ML-r²SCAN gives Mg3NiAl2In3 intermetallic (space group P-62m) a minimum unscreened plasma frequency of 5.17 eV.